Crystal & Space group & Case & Theory & Adsorption energy of Cl by RPBE [eV] \\
\hline
Hf3Co4Zn & R-3m & (0001) surface & ML-RPBE & -1.7 \\